Estimates for ideal, clean interfaces

Crystal; Functional; Remark; Work of separation [J/m²]
P-6m2 WC(10-10) on P6/mmm LaGa2(10-12); surrogate r2SCAN+rVV10; -; 2.78
NbAs(103) deposited on Ba4As2O(001); surrogate r2SCAN+rVV10; this method failed a lab check: work of separation; 0.83